Approximate values from a learned model for known or invented materials (not calculations)

formula	method	remark	mass density ρm [g/cm^3]
glassy Se0.61Te0.28In0.11	ML-r²SCAN+rVV10	a learned potential made the glass	5.11
glassy In0.45Si0.21Zr0.17Sn0.17O1.78	ML-r²SCAN+rVV10	a learned potential made the glass	5.64